Machine-learning estimates, not calculations

* wurtzite BeO [P63mc], substitutional Sc on the Be site immediately neighbouring a vacancy left by a missing O atom: estimated HSE06 energy released by the reaction Sc_Be(+1) + v_O(0) → Sc_Be–v_O(+1) 1.61 eV
* o-HfO2 [Pca21], first-neighbour pair formed by P on the O sublattice and a single Se atom replacing O: ML-estimated HSE06 (remark: shallow levels aren't counted) (+3/+1) level measured from the valence band maximum 2.46 eV